Surrogate-model predictions

Crystal, Method, Remark, Work of separation [J/m2]
Fm-3m CaSe(100) on R-3m Cs2O(0001), estimated r²SCAN+rVV10, -, 0.25
Cmcm Fe3Al2Si4(010) on R-3m As(0001), estimated r²SCAN+rVV10, -, 1.83
NbRu(110)/SnO2(110) interface, estimated r²SCAN+rVV10, this method failed a lab check: work of separation, 3.11
Fm-3m Pd(100) on Fm-3m Cs2SnCl6(100), estimated r²SCAN+rVV10, this method failed a lab check: work of separation, 0.38
Cmcm TaB(001) on P63/mmc Tc(10-11), estimated r²SCAN+rVV10, -, 5.57
AgCuS(100)/KDyS2(0001) interface, estimated r²SCAN+rVV10, -, 0.52
ScPt3(100)/NaHoS2(0001) interface, estimated r²SCAN+rVV10, this method failed a lab check: work of separation, 0.97
Sc5Ge3(0001)/Rb2O(111) interface, estimated r²SCAN+rVV10, this method failed a lab check: work of separation, 1.74
Rb2HgO2(001)/CuCl(110) interface, estimated r²SCAN+rVV10, -, 0.21
LaRh(001)/Sb(0001) interface, estimated r²SCAN+rVV10, -, 1.66
Ti-terminated Ti3SiC2(0001) (312 MAX structure)–Pd(111) interface, estimated r²SCAN+rVV10, "this method has passed no lab check, and failed one on pairs that react", 5.64
CaAg(001)/ZnTe(100) interface, estimated r²SCAN+rVV10, this method failed a lab check: work of separation, 1.33
Ti2O3(0001)/CdTe(111)B interface, estimated r²SCAN+rVV10, this method failed a lab check: work of separation, 0.48
Al2O3(100) (β-gallia structure)–Ga(010) interface, estimated r²SCAN+rVV10, this method failed a lab check: a work of adhesion's change between two substrates, 0.33
Zr-terminated ZrB2(0001) (aluminium diboride structure)–Co(0001) interface, estimated r²SCAN+rVV10, "this method has passed no lab check, and failed one on pairs that react", 4.81
Ca2SiO4(010)/InF3(01-12) interface, estimated r²SCAN+rVV10, -, 1.99
Al2O3(01−12) (corundum structure)–CuZn(110) interface, estimated r²SCAN+rVV10, this method failed a lab check: a work of adhesion's change between two substrates, 0.97
GdAlO3(100)/InAs(110) interface, estimated r²SCAN+rVV10, -, 0.5
Pt3Ge(101)/LaPt2(111) interface, estimated r²SCAN+rVV10, -, 3.67
LuPd(110)/Co2Si(101) interface, estimated r²SCAN+rVV10, -, 3.69
KMgF3(110) (cubic perovskite structure)–Fe(110) interface, estimated r²SCAN+rVV10, this method failed a lab check: a work of adhesion's change between two substrates, 0.7
Cs(110)/HfPdSn(100) interface, estimated r²SCAN+rVV10, this method failed a lab check: work of separation, 0.86
Ru2Si(100)/Tb2O2Te(102) interface, estimated r²SCAN+rVV10, this method failed a lab check: work of separation, 2.21
ZnAl2S4(110)/BaSrTi2O6(100) [perovskite (110)] interface, estimated r²SCAN+rVV10, -, 0.68